Surrogate-model predictions

ML-predicted r2SCAN+rVV10 gives Cmcm NiB(010) on I4/mmm K2MgH4(001) (remark: this method failed a lab check: work of separation) a work of separation of 0.53 J/m^2. ML-predicted r2SCAN+rVV10 gives the Er(10-11)/Hf(0001) interface a work of separation of 2.9 J/m^2.